Approximate values from a learned model for real and hypothetical materials.

crystal & space group & functional & estimated band gap E_g [eV] \\
\hline
Mn2Pd & C2/m, monoclinic & ML-r2SCAN & 0.0 \\